Surrogate-model predictions

{"compound": "film of LaFeO3 (100) on SrSnO3 (101)", "method": "ML-predicted r²SCAN+rVV10", "work of separation [J/m²]": 1.73}